ML-r2SCAN + spin-orbit coupling predicts that orthorhombic K8Sb2Te (Immm) has a spin splitting of the valence band of 0.00 meV.